Estimates, from a fitted model

Columns: ML-estimated highest optical mode frequency [cm⁻¹]; ML-estimated formation enthalpy per atom [eV/atom]
CNb$_5$Sb$_3$ 542, -0.47
Ge$_3$Nd$_4$Te$_{25}$ 193, -0.60
LiNbGe3O9 (space group P-6c2) 1001, -2.2
Fe$_2$La$_2$Se$_5$ 246, -1.4
Mn$_3$O$_6$Si$_2$ (space group P$\bar{3}$1c) 959, -2.6
AlLi$_2$Mn$_3$O$_8$ 684, -2.3
Bi$_{0.85}$Pb$_{0.15}$Te 131, -0.21
BrN 989, 0.23
Gd2CuS4 (space group I4/mmm) 343, -1.8
Cr$_3$Fe$_4$Mo$_3$O$_{27}$Sb$_3$ 857, -1.9
CdO$_{12}$Si$_3$Sr$_2$W 1093, -2.9
Rh$_{0.67}$Se$_{1.3}$O$_{0.7}$ 504, -0.63
InOSb$_2$ 363, -0.67
B$_9$Fe$_6$O$_{27}$ScY$_2$ 1299, -2.6
TmZnO3 660, -2.8
MgO$_{10}$P$_4$ 1277, -2.5